Estimates for ideal, clean interfaces

compound  method  work per unit area to separate the interface into two free surfaces [J/m²]
Ti(0001) [P6$_{3}$/mmc] deposited on Pt$_{2}$B(0001) [P6$_{3}$/mmc]  surrogate r2SCAN+rVV10  5.9
Cd(0001) [P6$_{3}$/mmc] deposited on FeNi$_{3}$(111) [Pm$\bar{3}$m]  surrogate r2SCAN+rVV10  2.3